Machine-learning estimates, not calculations

Compound & Method & Remark & Work of separation [J/m²] \\
\hline
Ba(110) on S-ended Ti2SC(0001) (211 MAX structure) & ML-estimated r²SCAN+rVV10 & this method has passed no lab check, and failed one on pairs that react & 2.35 \\
hexagonal Pt$_{2}$B(0001) with a cubic ScAl$_{3}$(111) overlayer & ML-estimated r²SCAN+rVV10 & - & 4.39 \\
Al(111) on Ca-ended CaZrO3(010) (orthorhombic perovskite structure) & ML-estimated r²SCAN+rVV10 & this method failed a lab check: a work of adhesion's change between two substrates & 1.22 \\
orthorhombic TiGe$_{2}$(111) with an orthorhombic NiSi(001) overlayer & ML-estimated r²SCAN+rVV10 & - & 2.2 \\
tetragonal Hf$_{5}$Te$_{4}$(110) with a trigonal Co$_{2}$AlSi$_{2}$(0001) overlayer & ML-estimated r²SCAN+rVV10 & - & 1.47 \\
Al(111)/AlPO$_{4}$(10$\bar{1}$2) & ML-estimated r²SCAN+rVV10 & this method failed a lab check: a work of adhesion's change between two substrates & 0.8 \\
cubic Nb$_{3}$Sn(100) with a C49 ZrSi$_{2}$(010) overlayer & ML-estimated r²SCAN+rVV10 & - & 4.5 \\
cubic BaS(100) with a cubic FeSi(110) overlayer & ML-estimated r²SCAN+rVV10 & - & 0.85 \\
orthorhombic AgCu$_{2}$PS$_{4}$(010) with an A15 Nb$_{3}$Au(111) overlayer & ML-estimated r²SCAN+rVV10 & this method failed a lab check: work of separation & 3.32 \\
orthorhombic FeSe$_{2}$(010) with a pyrite-type PdAs$_{2}$(110) overlayer & ML-estimated r²SCAN+rVV10 & this method failed a lab check: work of separation & 1.33 \\
P6/mmm ThIr5(10-10) on Fm-3m TiC(100) & ML-estimated r²SCAN+rVV10 & - & 3.17 \\
monoclinic ScAl$_{3}$N$_{4}$(010) [wurtzite (11-20)] with a hcp Os(10$\bar{1}$1) overlayer & ML-estimated r²SCAN+rVV10 & this method failed a lab check: work of separation & 2.73 \\
tetragonal BaSrTi$_{2}$O$_{6}$(110) [perovskite (100)] with a tetragonal AlInP$_{2}$(001) [zincblende (100)] overlayer & ML-estimated r²SCAN+rVV10 & - & 1.2 \\
cubic CsPbCl$_{3}$(100) with an orthorhombic BiInO$_{3}$(110) overlayer & ML-estimated r²SCAN+rVV10 & - & 0.53 \\
Ir(111)/ZnF$_{2}$(110) & ML-estimated r²SCAN+rVV10 & this method failed a lab check: a work of adhesion's change between two substrates & 0.69 \\
Pbam Ca2SnO4(010) on R-3m Sb2Te3(0001) & ML-estimated r²SCAN+rVV10 & - & 0.43 \\
Pnma GeSe(001) on F-43m ScPdSb(110) & ML-estimated r²SCAN+rVV10 & - & 1.17 \\
rhombohedral KLuS$_{2}$(10$\bar{1}$4) with a cubic Ir(100) overlayer & ML-estimated r²SCAN+rVV10 & this method failed a lab check: work of separation & 1.49 \\
tetragonal SrMoO$_{4}$(001) with a monoclinic ZrS$_{3}$(001) overlayer & ML-estimated r²SCAN+rVV10 & - & 0.26 \\
Fm-3m TiN(100) on P63/mmc BaAgP(0001) & ML-estimated r²SCAN+rVV10 & this method failed a lab check: work of separation & 0.44 \\
trigonal Co$_{2}$AlSi$_{2}$(01$\bar{1}$1) with an orthorhombic FeAl$_{3}$Si$_{2}$(001) overlayer & ML-estimated r²SCAN+rVV10 & - & 2.82 \\
tetragonal FeGa$_{3}$(101) with a fcc Pb(111) overlayer & ML-estimated r²SCAN+rVV10 & this method failed a lab check: work of separation & 1.59 \\
Fd-3m Si(111) on Fm-3m Mg2Sn(110) & ML-estimated r²SCAN+rVV10 & - & 1.84 \\
CsCl-type PrHg(100) with a hexagonal YCu$_{5}$(10$\bar{1}$0) overlayer & ML-estimated r²SCAN+rVV10 & - & 2.44 \\
cementite-type Cr$_{3}$C(011) with a hexagonal NiSb(10$\bar{1}$0) overlayer & ML-estimated r²SCAN+rVV10 & - & 3.03 \\
orthorhombic Pd$_{2}$B(010) with a hexagonal Ru(0001) overlayer & ML-estimated r²SCAN+rVV10 & - & 3.63 \\
R-3m SnSb2Te4(0001) on F-43m BeSe(111)A & ML-estimated r²SCAN+rVV10 & - & 0.27 \\
cubic RuSi(100) with an orthorhombic SrSi$_{6}$N$_{8}$(100) overlayer & ML-estimated r²SCAN+rVV10 & - & 2.62 \\
ZrSi2-type HfGe$_{2}$(010) with a bcc Ra(100) overlayer & ML-estimated r²SCAN+rVV10 & - & 1.62 \\
Y(0001) on La2O3(0001) (A-type sesquioxide structure) & ML-estimated r²SCAN+rVV10 & this method failed a lab check: a work of adhesion's change between two substrates & 1.55 \\
orthorhombic W$_{2}$C(101) with an AlB2-type ThNi$_{2}$(10$\bar{1}$0) overlayer & ML-estimated r²SCAN+rVV10 & - & 4.97 \\
Fm-3m ThN(110) on I4/mmm BaO2(001) & ML-estimated r²SCAN+rVV10 & this method failed a lab check: work of separation & 5.26 \\